Output of a DFT surrogate for real and hypothetical materials (not first-principles results)

When palladium vacancy diffusion in Ta4AlPd3 intermetallic (No. 140) (path: the easiest) is calculated with ML-r²SCAN on a learned potential's paths, the migration energy is 1.3 eV.